Estimates, from a fitted model

# ML-estimated band gap [eV]; ML-estimated thermal conductivity [W/m·K]; ML-estimated volume per atom [Å³ per atom]
Ga₀.₃Fe₀.₇F₃: 4.01 4.2 12.59
Na₀.₉₄Li₀.₀₆NbO₃: 3.47 2.7 12.02
Fe₃AsO₇ (R3m): 2.34 5.5 11.72
KEuGeSe₄: 1.39 1.0 28.8
LaMg₃P₃: 1.12 3.4 22.6
SrAg₂GeSe₄: 1.38 0.51 25.3
GaZnFeS₄ (Imma): 1.54 3.1 19.34
ordered Mg₀.₇₅Hg₀.₂₅Te: 1.86 1.5 32.8
La₂Mn₄O₁₁: 1.67 3.5 11.84
BiI0.91Cl0.09O (P4/nmm): 1.75 0.9 24.0
Sr₂GdInTe₅: 1.39 0.70 33.6
P₀.₂₅InN₀.₇₅: 0.68 27 17.62
Au₄Zr₃Se₁₄: 0.89 1.8 24.3
Cl₀.₁₂Te₁.₈₈W: 0.32 3.3 25.9
La₄BrCl₃O₄ (P4/nmm): 5.52 2.6 19.72
Lu0.36Ho0.64VO4: 3.67 6.5 13.14